Surrogate-model predictions for possibly hypothetical materials (not simulated directly).

Formula & Space group & Case & Method & Remark & Result \\
\hline
amorphous As84Sr16 oxynitride with 14% N & - & - & ML-hybrid DFT (HSE06) & a learned potential made the glass & estimated gap with tail states 3.69 eV \\
R-3c AlF3(10-11) on I-42d AgInSe2(110) & - & - & ML-r2SCAN+rVV10 with HSE06 band edges & - & VBO (AlF$_3$ relative to AgInSe$_2$) -6.21 eV \\
Fe$_2$BaO$_6$ & P$\bar{3}$1m & (10$\bar{1}$1) slab & ML-RPBE & - & RPBE adsorption energy of OH 1.15 eV \\
melt-quenched amorphous Se$_{0.85}$Mg$_{0.15}$ & - & - & ML-r2SCAN+rVV10 & a learned potential made the glass & mass per unit volume 4.13 g/cm³ \\
SnLa$_3$O$_6$ & R$\bar{3}$ & interstitial Mn ($\mathrm{Mn_{i}}$) & an ML model of the study of a defect (r2SCAN, against HSE06's band edges, with one trapped carrier's self-interaction removed) & further charges may be stable & defect formation energy (DFE) with E$_F$ at the center of the band gap, under defect-favoring growth conditions 2.04 eV \\
In$_3$Sc$_2$YSe$_6$ & C2/m & Mg atom occupying an Y lattice site ($\mathrm{Mg_{Y}}$) & ML-hybrid DFT (HSE06) & further charges may be stable & (0/-1) defect level above the top of the valence band 0.00 eV \\
1L GaTe supported on NiSi$_2$(110) & - & - & ML-r2SCAN+rVV10 & - & work of separation without relaxation 0.34 J/m2 \\
Mg$_5$SeS$_4$ & I4/mmm & - & ML-r2SCAN+rVV10 & - & estimated bandgap energy 3.18 eV \\
V3Ti on amorphous SiO2 & - & - & ML-DFT (r2SCAN) & a learned potential made the glass & ideal work of separation with unrelaxed surfaces 2.89 J/m2 \\
interface of SiGe (Ge content 18.75%) with GaAs$_{0.25}$P$_{0.625}$Sb$_{0.125}$, (001) orientation, at the in-plane lattice constant of Si$_{0.75}$Ge$_{0.25}$ & - & - & ML-HSE06+SOC & this method failed a lab check & VBO (Si$_{0.8125}$Ge$_{0.1875}$ relative to GaAs$_{0.25}$P$_{0.625}$Sb$_{0.125}$) -0.22 eV \\
melt-quenched amorphous As$_{0.44}$Se$_{0.44}$Sb$_{0.12}$ & - & - & ML-r2SCAN+rVV10 & a learned potential made the glass & formation energy -0.02 eV atom⁻¹ \\
Sc$_6$SrK$_8$GeS$_{16}$ & P2/m & (11$\bar{3}$) slab & ML-DFT (r2SCAN) & - & E$_{surf}$ 0.36 J/m2 \\
NaF(100) deposited on MgGeN$_2$(100) & - & - & ML-r2SCAN+rVV10 with HSE06 band edges & - & VBO (NaF relative to MgGeN$_2$) -4.26 eV \\
SnZr$_3$O$_8$ & Immm & N atom occupying an O lattice site ($\mathrm{N_{O}}$) & an ML model of the study of a defect (r2SCAN, against HSE06's band edges) & further charges may be stable & defect formation energy (DFE) with E$_F$ at the center of the band gap, under defect-favoring growth conditions 2.69 eV \\
ScSb(100)/Zn$_2$SnO$_4$(011) [spinel (111)] interface, coincidence cell 2 & - & - & ML-r2SCAN+rVV10 & this method failed a lab check & W$_{sep}$ 1.36 J/m2 \\
a-Fe$_{0.59}$Sc$_{0.18}$B$_{0.12}$Y$_{0.11}$ & - & - & ML-DFT (r2SCAN) & a learned potential made the glass & formation energy 0.03 eV atom⁻¹ \\